# A fitted model's guesses for real and hypothetical materials (not first-principles results)

Calculations on β-SDU with ML-r2SCAN yield an optical reflectivity at photon energies below E_g of 0.106.